# Values estimated by a neural network for real and hypothetical materials (not calculations)

When MgGa2GeN4 [I-42m] is calculated with ML-r²SCAN, the electron effective mass is 0.219 m_0. When RbNaMnBr4 [Cc] is calculated with ML-r²SCAN+U, the electron effective mass is 0.45 m_0.